Estimates for ideal, clean interfaces

{"formula": "PdAs₂(100) [Pa3̄]/LaRh(010) [Cmcm]", "xc": "ML-predicted r²SCAN+rVV10", "work of separation [J/m²]": 2.05}
{"formula": "Cs(111) [Im3̄m]/HfB₁₂(111) [Fm3̄m]", "xc": "ML-predicted r²SCAN+rVV10", "work of separation [J/m²]": 1.18}
{"formula": "TaN(101̄0) [P6̄2m]/Zr₂Ni(110) [I4/mcm]", "xc": "ML-predicted r²SCAN+rVV10", "work of separation [J/m²]": 4.95}
{"formula": "YIr₂(110) [Fd3̄m]/LaZn(110) [Pm3̄m]", "xc": "ML-predicted r²SCAN+rVV10", "work of separation [J/m²]": 3.64}
{"formula": "I4/mmm ZrH2(101) on P4/nmm SmSF(001)", "xc": "ML-predicted r²SCAN+rVV10", "remark": "this method failed a lab check: work of separation", "work of separation [J/m²]": 1.37}
{"formula": "ScSb(100) [Fm3̄m]/Pd(111) [Fm3̄m]", "xc": "ML-predicted r²SCAN+rVV10", "work of separation [J/m²]": 2.91}
{"formula": "FeSe₂(010) [Pnnm]/TeO₂(101) [P4₁2₁2]", "xc": "ML-predicted r²SCAN+rVV10", "work of separation [J/m²]": 0.36}
{"formula": "Cs₂GeF₆(110) [Fm3̄m]/SnTe(110) [Fm3̄m]", "xc": "ML-predicted r²SCAN+rVV10", "work of separation [J/m²]": 0.26}
{"formula": "KTaO₃(110) [Pm3̄m]/ZnF₂(100) [P4₂/mnm]", "xc": "ML-predicted r²SCAN+rVV10", "work of separation [J/m²]": 1.59}
{"formula": "Pt₂Si₃(0001) [P6₃/mmc]/Ru(0001) [P6₃/mmc]", "xc": "ML-predicted r²SCAN+rVV10", "work of separation [J/m²]": 3.72}
{"formula": "I4/mcm Pt3Ge(112) on Cmcm TaB(001)", "xc": "ML-predicted r²SCAN+rVV10", "work of separation [J/m²]": 4.89}
{"formula": "Fe₃Al(110) [Fm3̄m]/AuSn(101̄1) [P6₃/mmc]", "xc": "ML-predicted r²SCAN+rVV10", "work of separation [J/m²]": 2.6}
{"formula": "Ca₃SiO(100) [Pnma]/KErTe₂(101̄4) [R3̄m]", "xc": "ML-predicted r²SCAN+rVV10", "work of separation [J/m²]": 0.79}
{"formula": "C(0001) [P6₃/mmc]/TmMg(100) [Pm3̄m]", "xc": "ML-predicted r²SCAN+rVV10", "work of separation [J/m²]": 1.54}
{"formula": "P63/mmc Pt2B(0001) on I41/amd TbPO4(110)", "xc": "ML-predicted r²SCAN+rVV10", "remark": "this method failed a lab check: work of separation", "work of separation [J/m²]": 1.06}
{"formula": "P4/nmm LaCuOS(001) on Fd-3m Co3O4(100)", "xc": "ML-predicted r²SCAN+rVV10", "work of separation [J/m²]": 2.27}
{"formula": "P213 CoSi(111) on Pm-3m YbIn(111)", "xc": "ML-predicted r²SCAN+rVV10", "work of separation [J/m²]": 2.79}
{"formula": "BeSe(110) [F4̄3m]/InTaO₄(010) [P2/c]", "xc": "ML-predicted r²SCAN+rVV10", "work of separation [J/m²]": 1.15}
{"formula": "NiB(010) [Cmcm]/MgCu₂(110) [Fd3̄m]", "xc": "ML-predicted r²SCAN+rVV10", "work of separation [J/m²]": 2.89}
{"formula": "Fm-3m Cu(100) on Fd-3m PrMg2(111)", "xc": "ML-predicted r²SCAN+rVV10", "work of separation [J/m²]": 2.35}
{"formula": "P6/mmm BaAg5(0001) on P63/mmc Zr(10-11)", "xc": "ML-predicted r²SCAN+rVV10", "work of separation [J/m²]": 2.68}
{"formula": "Na(110) [Im3̄m]/Zn₂SnO₄(001) [Imma] [spinel (100)]", "xc": "ML-predicted r²SCAN+rVV10", "remark": "this method failed a lab check: work of separation", "work of separation [J/m²]": 1.39}
{"formula": "YPt₂(100) [Fd3̄m]/AlInAs₂(001) [P4̄m2] [zincblende (100)]", "xc": "ML-predicted r²SCAN+rVV10", "remark": "this method failed a lab check: work of separation", "work of separation [J/m²]": 2.17}
{"formula": "Fm-3m Mg2Sn(110) on P-421m BaS3(001)", "xc": "ML-predicted r²SCAN+rVV10", "work of separation [J/m²]": 1.2}
{"formula": "interface between Ta(110) and Sr-terminated SrZrO₃(010)", "xc": "ML-predicted r²SCAN+rVV10", "remark": "this method failed a lab check: a work of adhesion's change between two substrates", "work of separation [J/m²]": 1.41}
{"formula": "interface between Tl(0001) and GaN(101̄0)", "xc": "ML-predicted r²SCAN+rVV10", "remark": "this method failed its lab check", "work of separation [J/m²]": 0.85}
{"formula": "CuPd(110) on AlF3(10−10) (rhombohedral trifluoride structure)", "xc": "ML-predicted r²SCAN+rVV10", "remark": "this method failed a lab check: a work of adhesion's change between two substrates", "work of separation [J/m²]": 0.27}
{"formula": "CuGaO₂(011̄2) [R3̄m]/AgGaS₂(101) [I4̄2d]", "xc": "ML-predicted r²SCAN+rVV10", "work of separation [J/m²]": 0.98}
{"formula": "Ta₅Si₃(110) [I4/mcm]/LaH₂(111) [Fm3̄m]", "xc": "ML-predicted r²SCAN+rVV10", "work of separation [J/m²]": 2.36}
{"formula": "Fm-3m ZrN(100) on Pmn21 Te2SO7(010)", "xc": "ML-predicted r²SCAN+rVV10", "remark": "this method failed a lab check: work of separation", "work of separation [J/m²]": 1.27}
{"formula": "ThIr₅(101̄0) [P6/mmm]/BP(100) [F4̄3m]", "xc": "ML-predicted r²SCAN+rVV10", "remark": "this method failed a lab check: work of separation", "work of separation [J/m²]": 4.45}
{"formula": "Ta₃B₂(110) [P4/mbm]/Re(101̄1) [P6₃/mmc]", "xc": "ML-predicted r²SCAN+rVV10", "work of separation [J/m²]": 6.84}